Crystal  Symmetry  System  Functional  Antisite pair formation energy (nearby sites) [eV]
Bi2 O3 Sr8 Te3  Pm3̄m  Te–Sr antisite pair, charge: 0  ML-r2SCAN+rVV10  6.5
W5 Y2  Ibam  Y–W antisite pair, charge: 0  ML-r2SCAN meta-GGA  2.6
Al1 N8 Ti7  Fm3̄m  Al–Ti antisite pair, charge: 0  ML-r2SCAN meta-GGA  -0.5
Lu2 O4 Sr1  Pnma  Sr–Lu antisite pair, charge: 0  ML-r2SCAN meta-GGA  1.6